Surrogate-model predictions

compound, symmetry, system, functional, remark, result
4H-SiC, -, Sb on C's site next to Sb on C's site, surrogate HSE06, -, neutral binding energy -0.56 eV
β-Ga2O3, -, Li-on-Ga substitution directly beside a single Mn atom replacing Ga, ML-HSE06, -, fixed-charge binding energy (q = -1) 1.14 eV
monoclinic HfO₂, P2₁/c, pair made of interstitial lithium and interstitial vanadium, ML-estimated HSE06, -, binding energy (positive if they attract) (between neutral defects) 1.1 eV
silicon, -, F on the Si sublattice with As at a site normally held by Si as its nearest neighbour, ML-HSE06, shallow levels aren't counted, "+2/+1 level, VBM-referenced 0.29 eV"
wurtzite GaN, -, Nb_Ga-Si_Ga pair, ML-HSE06, shallow levels aren't counted, transition level above valence band (+3/+2) 1.62 eV
diamond, -, one Zn atom in place of a host C atom as a nearest neighbour of interstitial F, estimated HSE06, -, charge-neutral pair binding energy 3.44 eV
HfZrO4, Pc, "Sc in place of one Zr atom paired with a Be atom at an interstitial site, an ordered alloy", surrogate HSE06, -, binding energy when E_F lies at the host's own trapped hole's level 0.22 eV